Output of a DFT surrogate for real and hypothetical materials (not first-principles results)

| compound | theory | mass density [g/cm³] |
|---|---|---|
| amorphous As–Sb–Te (15 at.% As, 24 at.% Sb and 61 at.% Te) | an ML model of a learned potential | 5.89 |
| amorphous Si-Ta-O-N (cation ratio Si:Ta = 56:44, N/(N+O) = 0.3) | an ML model of a learned potential | 4.88 |
| amorphous Si-Ta-Mg-O-N (cation ratio Si:Ta:Mg = 44:37:19, N/(N+O) = 0.33) | an ML model of a learned potential | 5.03 |
| amorphous Ga–Ge–Si–Sb (7 at.% Ga, 72 at.% Ge, 15 at.% Si and 6 at.% Sb) | an ML model of a learned potential | 4.75 |
| amorphous Si–Se–S (26 at.% Si, 32 at.% Se and 42 at.% S) | an ML model of a learned potential | 2.34 |
| amorphous Ge–Se (42 at.% Ge and 58 at.% Se) | an ML model of a learned potential | 4.47 |
| amorphous As–Te–Se (52 at.% As, 16 at.% Te and 32 at.% Se) | an ML model of a learned potential | 4.61 |
| amorphous SiAlLaOx (Si:Al:La = 44:43:13) | an ML model of a learned potential | 3.07 |